Machine-learning estimates, not calculations

ZrTe$_{5}$(021) [Cmcm] deposited on Mo(110) [Im$\bar{3}$m] | surrogate r2SCAN+rVV10 | separation work 2.25 J/m2
TiGe$_{2}$(111) [Fddd] deposited on Ni$_{3}$B(001) [Pnma] | surrogate r2SCAN+rVV10 | separation work 3.64 J/m2
P21/c Pd7Se2(10-1) on I4/mmm Sr2ZnN2(001) | surrogate r2SCAN+rVV10 (remark: this method failed a lab check: work of separation) | separation work 1.39 J/m2
Zr$_{2}$InN(10$\bar{1}$0) [P6$_{3}$/mmc] deposited on ThSiO$_{4}$(110) [I4$_{1}$/amd] | surrogate r2SCAN+rVV10 (remark: this method failed a lab check: work of separation) | separation work 1.02 J/m2
Fm-3m MgSe(100) on Pm-3m CsPbF3(100) | surrogate r2SCAN+rVV10 | separation work 0.54 J/m2
Na(110)–ZrSi(210) interface | surrogate r2SCAN+rVV10 (remark: this method has passed no lab check, and failed one on pairs that react) | ideal work of separation (W$_{sep}$) 1.06 J/m2
R-3m PdCoO2(0001) on Fd-3m Ca2Ta2O7(110) | surrogate r2SCAN+rVV10 (remark: this method failed a lab check: work of separation) | separation work 1.2 J/m2
TiTc(111) [Pm$\bar{3}$m] deposited on GeO$_{2}$(10$\bar{1}$0) [P3$_{1}$21] | surrogate r2SCAN+rVV10 (remark: this method failed a lab check: work of separation) | separation work 3.95 J/m2
CdSe(110) [F$\bar{4}$3m] deposited on ZnCr$_{2}$O$_{4}$(100) [Fd$\bar{3}$m] | surrogate r2SCAN+rVV10 | separation work 1.06 J/m2
Pd(001)–Li$_{2}$SiO$_{3}$(100) interface | surrogate r2SCAN+rVV10 (remark: this method failed a lab check: a work of adhesion's change between two substrates) | ideal work of separation (W$_{sep}$) 0.67 J/m2
Dy(0001) [P6$_{3}$/mmc] deposited on GdAlO$_{3}$(110) [Pnma] | surrogate r2SCAN+rVV10 (remark: this method failed a lab check: work of separation) | separation work 1.99 J/m2
MgH$_{2}$(100) [P4$_{2}$/mnm] deposited on LaAlO$_{3}$(11$\bar{2}$0) [R$\bar{3}$c] | surrogate r2SCAN+rVV10 | separation work 1.91 J/m2
CuMnAs(100) [P4/nmm] deposited on CoGa$_{3}$(001) [P4$_{2}$/mnm] | surrogate r2SCAN+rVV10 | separation work 2.34 J/m2
Zr$_{5}$Al$_{3}$C(0001) [P6$_{3}$/mcm] deposited on SrMg$_{2}$Sb$_{2}$(0001) [P$\bar{3}$m1] | surrogate r2SCAN+rVV10 (remark: this method failed a lab check: work of separation) | separation work 2.63 J/m2
Fe$_{2}$B(001) [I4/mcm] deposited on ScAl$_{3}$(100) [Pm$\bar{3}$m] | surrogate r2SCAN+rVV10 | separation work 3.95 J/m2
Pt(110) [Fm$\bar{3}$m] deposited on V$_{2}$GaC(0001) [P6$_{3}$/mmc] | surrogate r2SCAN+rVV10 | separation work 5.95 J/m2
F-43m YNiBi(100) on P42/mnm SnO2(110) | surrogate r2SCAN+rVV10 | separation work 1.92 J/m2
Cu$_{2}$GeTe$_{3}$(010) [Imm2] deposited on K$_{2}$Se$_{3}$(100) [Cmc2$_{1}$] | surrogate r2SCAN+rVV10 (remark: this method failed a lab check: work of separation) | separation work 0.57 J/m2
Bi$_{2}$Ru$_{2}$O$_{7}$(100) [Fd$\bar{3}$m] deposited on MgSc$_{2}$S$_{4}$(100) [Fd$\bar{3}$m] | surrogate r2SCAN+rVV10 (remark: this method failed a lab check: work of separation) | separation work 1.09 J/m2
NaLuS$_{2}$(10$\bar{1}$4) [R$\bar{3}$m] deposited on LaInO$_{3}$(100) [Pnma] | surrogate r2SCAN+rVV10 | separation work 1.08 J/m2
P4/mmm BaNb4O6(001) on P-421c Pd4Se(001) | surrogate r2SCAN+rVV10 | separation work 1.73 J/m2
CuPN$_{2}$(101) [I$\bar{4}$2d] deposited on SrCuAs(10$\bar{1}$0) [P6$_{3}$/mmc] | surrogate r2SCAN+rVV10 | separation work 2.36 J/m2
P6422 TaSi2(10-11) on P-3m1 HfTe2(0001) | surrogate r2SCAN+rVV10 | separation work 0.68 J/m2
Zr$_{2}$Si(211) [I4/mcm] deposited on W(110) [Im$\bar{3}$m] | surrogate r2SCAN+rVV10 | separation work 4.9 J/m2
P63/mmc VP(10-10) on Im-3m Mo(110) | surrogate r2SCAN+rVV10 | separation work 3.99 J/m2
Sr(111)–B-terminated ReB$_{2}$(0001) interface | surrogate r2SCAN+rVV10 (remark: this method has passed no lab check, and failed one on pairs that react) | ideal work of separation (W$_{sep}$) 2.35 J/m2
Fe$_{3}$Si(110) [Fm$\bar{3}$m] deposited on Pd$_{4}$S(100) [P$\bar{4}$2$_{1}$c] | surrogate r2SCAN+rVV10 | separation work 3.89 J/m2
P63/mmc Ti(0001) on Cmc21 Rb2Se3(110) | surrogate r2SCAN+rVV10 (remark: this method failed a lab check: work of separation) | separation work 2.21 J/m2
Nb$_{2}$Se(001) [C2/m] deposited on Nb$_{4}$N$_{5}$(001) [I4/m] | surrogate r2SCAN+rVV10 | separation work 1.36 J/m2
Al(100) [Fm$\bar{3}$m] deposited on AgYTe$_{2}$(101) [P$\bar{4}$2$_{1}$m] | surrogate r2SCAN+rVV10 (remark: this method failed a lab check: work of separation) | separation work 0.84 J/m2
Er(10$\bar{1}$0) [P6$_{3}$/mmc] deposited on NbSb$_{2}$(20$\bar{1}$) [C2/m] | surrogate r2SCAN+rVV10 | separation work 2.57 J/m2
LuMg(100) [Pm$\bar{3}$m] deposited on HfN(100) [Fm$\bar{3}$m] | surrogate r2SCAN+rVV10 | separation work 2.4 J/m2